According to ML-r2SCAN+U and HSE06, MnSn8Hg3F24 (Cm) has an ionic dielectric constant ε_ion of 13.4.
At the ML-r2SCAN meta-GGA level, the lead tin telluride PbSnTe2 (P4/mmm) shows an ionic dielectric constant ε_ion of 160.
According to ML-r2SCAN and r2SCAN+rVV10, Ca3B2S6 (Aem2) has an ionic dielectric constant ε_ion of 5.8.
According to ML-r2SCAN+U, CoLaTeO6 (P312) has an ionic dielectric constant ε_ion of 9.2.
According to ML-r2SCAN meta-GGA, the calcium beryllium tin arsenide CaBeSn2As4 (I-4) has an ionic dielectric constant ε_ion of 4.17.
At the ML-r2SCAN meta-GGA level, NaH2PO3 (P-1) shows an ionic dielectric constant ε_ion of 2.78.
According to ML-r2SCAN and r2SCAN+rVV10, W3SeO8 (P-1) has an ionic dielectric constant ε_ion of 15.7.
According to ML-r2SCAN meta-GGA, K3ScV2O8 (P-3m1) has an ionic dielectric constant ε_ion of 10.7.
At the ML-r2SCAN meta-GGA level, GaLiSeS (I2_12_12_1) shows an ionic dielectric constant ε_ion of 2.73.
At the ML-r2SCAN+U and HSE06 level, Mg3NiTa2O9 (P-3m1) shows an ionic dielectric constant ε_ion of 15.1.
At the ML-r2SCAN meta-GGA level, LiB6C (P-3) shows an ionic dielectric constant ε_ion of 1.73.
At the ML-r2SCAN+U and HSE06 level, NiZn8Mg10CaO20 (P1) shows an ionic dielectric constant ε_ion of 6.4.
At the ML-r2SCAN and r2SCAN+rVV10 level, Al2Ba4Te2Se5 (P4/mbm) shows an ionic dielectric constant ε_ion of 6.7.
At the ML-r2SCAN meta-GGA level, CsSbF6 (R-3) shows an ionic dielectric constant ε_ion of 2.82.
At the ML-r2SCAN and HSE06 level, CrSrPoO6 (P-31c) shows an ionic dielectric constant ε_ion of 14.0.
According to ML-r2SCAN and HSE06, BaCuO2 (Cmcm) has an ionic dielectric constant ε_ion of 10.5.